Values estimated by a neural network (not simulated directly):

* Na9Al4Ga3Si3O21 (space group Amm2): ML-r²SCAN formation energy from the elements -2.59 eV atom⁻¹